Throughout this document, values are a machine-learned model's estimates of what the named functional would produce, not calculations or measurements. Some random noise has been added.

Estimated relaxed interfacial work of separation for Ag(111) on IrO$_2$(110) with 2.9 atoms of O per square nanometre where the two meet (remark: this method has passed no lab check, and failed one on pairs that react) (ML-r²SCAN+rVV10): 2.1 J m-2.
Next is the interface between Cr(110) and NaF(001) containing C at a dose of 3.2e14 cm^-2 (remark: this method failed a lab check: a work of adhesion's change between two substrates), where ML-r²SCAN+rVV10 puts the relaxed interfacial work of separation at 0.40 J m-2.
ML-r²SCAN+rVV10 predicts the work of separation for an interface holding O at an areal density of 5.5 nm^-2 between Tl(0001) and Ti-terminated Ti$_2$AlC(0001) (remark: this method has passed no lab check, and failed one on pairs that react) to be 1.0 J m-2.
Method: ML-r²SCAN+rVV10; property: work of separation after relaxation; structure: CoAl(110) on tungsten carbide-type TaN(10$\bar{1}$0) with 2.6e14 atoms/cm² of O between them (remark: this method has passed no lab check, and failed one on pairs that react); value: 1.6 J m-2.
In ML-r²SCAN+rVV10, the relaxed work of adhesion associated with the Sn(100)/ZnAl$_2$O$_4$(001) interface after the addition of S at 1/4 monolayer coverage (remark: this method failed a lab check: a work of adhesion's change between two substrates) is 0.6 J m-2.
The relaxed separation energy per unit area for the interface between Cr(110) and VC(110) containing 11.0 C atoms per square nanometre (remark: this method has passed no lab check, and failed one on pairs that react), according to ML-r²SCAN+rVV10, is 3.4 J m-2.
Result for the Sb(0001)/Sc$_2$O$_3$(110) boundary decorated with 1.00 ML of Al (remark: not checked against measurements), ML-r2SCAN level, work of separation: 0.9 J m-2.
At the ML-r²SCAN+rVV10 level, the work of separation after relaxation for the TiN(001)-on-MoSi$_2$(001) interface carrying C at an areal density of 12.2 nm^-2 (remark: this method has passed no lab check, and failed one on pairs that react) is about 0.6 J m-2.
ML-r2SCAN predicts the work of separation after relaxation for the Mg(0001)/Sc$_2$O$_3$(110) interface after the addition of S at 0.40 monolayer coverage (remark: not checked against measurements) to be about 1.1 J m-2.
Density functional theory with ML-r2SCAN puts the relaxed film-substrate work of separation for a film of In(101) on Nb-terminated NbB$_2$(0001) with 5.3 C atoms per square nanometre at the interface (remark: not checked against measurements) at 1.91 J m-2.
